Predictions of a model fitted to DFT for known or invented materials (not simulated directly):

At the ML-DFT (r2SCAN) level, C16H20CoO10 (P-1) shows a Debye temperature of the mean phonon frequency of 2153 K. According to ML-r²SCAN+U, ZrCrHgB2O9 (Cm) has a Debye temperature of the mean phonon frequency of 915 K. At the ML-r²SCAN+rVV10 level, Cs4La3ScS8 (R-3m) shows a Debye temperature of the mean phonon frequency of 282 K. At the ML-r²SCAN+rVV10 level, InBr3 (C2/m) shows a Debye temperature of the mean phonon frequency of 218 K. According to ML-r²SCAN+rVV10, Ba9Zn2Sn2P10 (P-3m1) has a Debye temperature of the mean phonon frequency of 281 K. According to ML-DFT (r2SCAN), eta-Zr4Pd2O has a Debye temperature of the mean phonon frequency of 341 K. According to ML-r²SCAN+U, Ga5Cr3O12 (P21/m) has a Debye temperature of the mean phonon frequency of 780 K. According to ML-r²SCAN+rVV10, SrZn2Co6As4 (P-3m1) has a Debye temperature of the mean phonon frequency of 354 K. At the ML-r²SCAN+U level, Sr2Fe(BO3)2 (C2/m) shows a Debye temperature of the mean phonon frequency of 877 K. At the ML-DFT (r2SCAN) level, LaMg2CrN4 (Pmn21) shows a Debye temperature of the mean phonon frequency of 728 K. At the ML-DFT (r2SCAN) level, Y4Ga9Ag2Mo15C5 (Amm2) shows a Debye temperature of the mean phonon frequency of 439 K. According to ML-DFT (r2SCAN), Pa8Ag7Mo (Pc) has a Debye temperature of the mean phonon frequency of 179 K.